# Machine-learning estimates

When NiLa₄Sb₅ (P4mm) is calculated with ML-r2SCAN+rVV10, the bulk modulus B0 is 63 GPa.

When a Na(110) coating on GaN(11−20) is calculated with ML-r2SCAN+rVV10 with HSE06 band edges, the barrier height ΦBn is 0.88 eV.

We ran ML-r2SCAN on a learned potential's paths on migration of the Ba vacancy in BaB₂C₄ (P-6) (ion charge: 2, path: the easiest) and found that its migration energy is 1.24 eV.

When SnAlTe₃ (P-31m) is calculated with ML-r2SCAN and r2SCAN+rVV10, the static dielectric constant is 14.3.